P4/mmm SrNb4O6(001) on Pm-3m LaCd(110) by ML-r²SCAN+rVV10 (remark: this method failed a lab check) => ideal work of separation 1.71 J m-2
CaCrO4(101) with a CaF2(111) overlayer by ML-r²SCAN+rVV10 (remark: this method failed a lab check) => ideal work of separation 0.56 J m-2
Zn2PN3(100) with a MgAu(110) overlayer by ML-r²SCAN+rVV10 (remark: this method failed a lab check) => ideal work of separation 1.38 J m-2
P63/mmc NiSb(10-10) on F-43m GaAs(100) by ML-r²SCAN+rVV10 (remark: this method failed a lab check) => ideal work of separation 1.26 J m-2
hexagonal GaN(0001)A with a HfS2(0001) overlayer, fit 2 by ML-r²SCAN+rVV10 (remark: this method failed a lab check) => ideal work of separation 1.24 J m-2
Pm-3m RuAl(110) on P63/mmc WS2(0001) by ML-r²SCAN+rVV10 (remark: this method failed a lab check) => ideal work of separation 1.14 J m-2
AlAs(110) with a TaB2(10-11) overlayer by ML-r²SCAN+rVV10 (remark: this method failed a lab check) => ideal work of separation 1.25 J m-2
monoclinic Ga2O3(100) with a Pt2Te3(0001) overlayer by ML-r²SCAN+rVV10 (remark: this method failed a lab check) => ideal work of separation 0.40 J m-2